## Ba4H4IF3 (P4mm)
ML-r²SCAN+rVV10 results
hole mass: 1.67 m_e